Machine-learning estimates, not calculations

{"formula": "I4/mmm NbGa3(001) on Pnma Ba3GeO(010)", "xc": "surrogate r²SCAN+rVV10", "remark": "this method failed a lab check: work of separation", "work of separation [J/m²]": 1.04}
{"formula": "Fm-3m Tl2PtCl6(110) on a P41212 SiO2(100) substrate", "xc": "surrogate r²SCAN+rVV10", "work of separation [J/m²]": 1.15}
{"formula": "P63/mmc Ti(10-11) on a P42/mnm MgF2(101) substrate", "xc": "surrogate r²SCAN+rVV10", "remark": "this method failed a lab check: work of separation", "work of separation [J/m²]": 1.2}
{"formula": "Fm-3m Ag(100) on an I4/mmm Sr4As2O(101) substrate", "xc": "surrogate r²SCAN+rVV10", "remark": "this method failed a lab check: work of separation", "work of separation [J/m²]": 1.04}
{"formula": "R-3m Ti8C5(0001) on a Fd-3m YIr2(111) substrate", "xc": "surrogate r²SCAN+rVV10", "work of separation [J/m²]": 4.09}
{"formula": "Pm-3m HoRh(110) on a P63mc CdSe(11-20) substrate", "xc": "surrogate r²SCAN+rVV10", "remark": "this method failed a lab check: work of separation", "work of separation [J/m²]": 1.66}
{"formula": "PbWO4(101) (scheelite structure) covered by Al(111)", "xc": "surrogate r²SCAN+rVV10", "remark": "this method failed a lab check: a work of adhesion's change between two substrates", "work of separation [J/m²]": 0.72}
{"formula": "I4/mmm TiH2(101) on a P6322 Ni3N(0001) substrate", "xc": "surrogate r²SCAN+rVV10", "work of separation [J/m²]": 3.25}
{"formula": "Zr(0001) on Ta2O5(110) (B-type pentoxide structure)", "xc": "surrogate r²SCAN+rVV10", "remark": "this method failed a lab check: a work of adhesion's change between two substrates", "work of separation [J/m²]": 2.53}
{"formula": "Fm-3m Cu(110) on a P63/mmc Ti2GaC(10-10) substrate", "xc": "surrogate r²SCAN+rVV10", "work of separation [J/m²]": 2.04}
{"formula": "R-3m Bi4Se3(0001) on a Fm-3m Rb2O(111) substrate", "xc": "surrogate r²SCAN+rVV10", "remark": "this method failed a lab check: work of separation", "work of separation [J/m²]": 0.4}
{"formula": "P63/mmc Ta2AlC(0001) on Pn-3m SiC2N4(111)", "xc": "surrogate r²SCAN+rVV10", "remark": "this method failed a lab check: work of separation", "work of separation [J/m²]": 2.14}
{"formula": "P42/mnm IrO2(110) on a P63/mmc Ru(10-11) substrate", "xc": "surrogate r²SCAN+rVV10", "work of separation [J/m²]": 3.2}
{"formula": "Pnma Pd3B(010) on a Pnma Co2Si(001) substrate", "xc": "surrogate r²SCAN+rVV10", "work of separation [J/m²]": 3.23}
{"formula": "F-43m AlSb(111)B on F-43m CdSe(111)A", "xc": "surrogate r²SCAN+rVV10", "work of separation [J/m²]": 1.89}
{"formula": "Pm-3m YbHg(110) on an I23 Bi12SiO20(110) substrate", "xc": "surrogate r²SCAN+rVV10", "remark": "this method failed a lab check: work of separation", "work of separation [J/m²]": 2.26}
{"formula": "Pm-3m YAg(110) on a Cmcm MgTi2O5(001) substrate", "xc": "surrogate r²SCAN+rVV10", "remark": "this method failed a lab check: work of separation", "work of separation [J/m²]": 2.25}
{"formula": "P41212 MgAs4(101) on a Fm-3m Rb2Se(110) substrate", "xc": "surrogate r²SCAN+rVV10", "work of separation [J/m²]": 0.81}
{"formula": "F-43m CdS(100) on R-3 Ba2BiSbO6(01-12)", "xc": "surrogate r²SCAN+rVV10", "work of separation [J/m²]": 1.01}
{"formula": "Cmcm HfGe2(010) on a P63/mmc Ru(10-11) substrate", "xc": "surrogate r²SCAN+rVV10", "work of separation [J/m²]": 4.53}
{"formula": "Cr(110) on TiO2(101) (rutile structure)", "xc": "surrogate r²SCAN+rVV10", "remark": "this method failed a lab check: a work of adhesion's change between two substrates", "work of separation [J/m²]": 2.21}
{"formula": "P42/mnm CoGa3(001) on a Fm-3m BaS(100) substrate", "xc": "surrogate r²SCAN+rVV10", "remark": "this method failed a lab check: work of separation", "work of separation [J/m²]": 1.18}
{"formula": "R-3m As(0001) on a R-3m SnSb2Te4(0001) substrate", "xc": "surrogate r²SCAN+rVV10", "remark": "this method failed a lab check: work of separation", "work of separation [J/m²]": 0.26}
{"formula": "F-43m InP(110) on R-3m NaHoS2(10-14)", "xc": "surrogate r²SCAN+rVV10", "work of separation [J/m²]": 0.54}
{"formula": "P42/mnm IrO2(110) on a P63mc BeO(11-20) substrate", "xc": "surrogate r²SCAN+rVV10", "remark": "this method failed a lab check: work of separation", "work of separation [J/m²]": 0.91}
{"formula": "Sr-terminated SrMoO3(001) (cubic perovskite structure) covered by Sr(111)", "xc": "surrogate r²SCAN+rVV10", "remark": "this method has passed no lab check, and failed one on pairs that react", "work of separation [J/m²]": 0.92}
{"formula": "Fm-3m HfN(100) on a P63/mmc Dy(10-11) substrate", "xc": "surrogate r²SCAN+rVV10", "work of separation [J/m²]": 2.36}
{"formula": "Pnma SrRuO3(010) on a Fm-3m ScSb(100) substrate", "xc": "surrogate r²SCAN+rVV10", "work of separation [J/m²]": 3.18}
{"formula": "P6/mmm ThIr5(11-21) on Pm-3m PdCu3(111)", "xc": "surrogate r²SCAN+rVV10", "work of separation [J/m²]": 3.92}
{"formula": "Pnnm CuSe2(010) on a P42/mnm SnO2(110) substrate", "xc": "surrogate r²SCAN+rVV10", "remark": "this method failed a lab check: work of separation", "work of separation [J/m²]": 0.45}
{"formula": "Pm-3m TmMg(110) on a P2/c GdTaO4(001) substrate", "xc": "surrogate r²SCAN+rVV10", "remark": "this method failed a lab check: work of separation", "work of separation [J/m²]": 1.76}
{"formula": "I41md TaAs(001) on an I41/amd ScVO4(101) substrate", "xc": "surrogate r²SCAN+rVV10", "remark": "this method failed a lab check: work of separation", "work of separation [J/m²]": 2.15}